About these data: all values are estimated by a machine-learned model of the named method and are neither calculated nor measured. Some random noise has been added.

In this work, the interface segregation energy (referenced to the dopant inside the semiconductor, negative if the best interface site attracts it) for Mo3P (relaxed from COD 4333614) on Si(111) with Se substituting for Si at the interface (remark: an idealized interface) at the estimated r2SCAN level is -2.1 eV.
Question: For an interstitial Ti atom as a nearest neighbour of Br on the O sublattice in polar orthorhombic HfO2 (remark: all defects neutral), what is the pair binding energy in estimated HSE06? Answer: -0.1 eV.
The estimated HSE06 value of the pair binding energy for a complex of an interstitial Cu atom and a single Pt atom replacing Ge at nearest-neighbour separation in SiGe (F-43m) (remark: all defects neutral) is 1.9 eV.
The estimated HSE06 result for the pair dissociation energy (energy needed to split the neutral pair into isolated neutral defects) of a single W atom replacing Ge adjacent to interstitial Nb in germanium is 2.4 eV.
For the complex formed when one Pd atom in an interstitial position joins the Se4V cluster in Si (Fd-3m) (remark: all defects neutral), the estimated HSE06 interstitial trapping energy is about 0.8 eV.
